Specification: ML-estimated Debye temperature of Rh0.3Mn0.7, 370 K
The ML-estimated Debye temperature θ_D shown by Dy2NiGe4O12 is 504 K.
The ML-estimated characteristic Debye temperature associated with Nb0.8Co0.3Ru0.7Sb is 300 K.
Example 2.3. Ru7 V1 has an ML-estimated Debye temperature of 500 K.
GdV2 [Fd-3m]; ML-estimated characteristic Debye temperature; 250 K
Ti2AlC0.44N0.56 displays an ML-estimated Debye θ of 778 K.
Short answer: ML-estimated Debye temperature of Cs3FeF6 is 207 kelvins.
Moreover, BaSiNi has an ML-estimated Debye temperature of 290 K.
Under ambient conditions, C1 S1 Si2 has an ML-estimated Debye temperature of 648 kelvin.
RT ML-estimated Debye temperature of Ge1 W3: 440 kelvins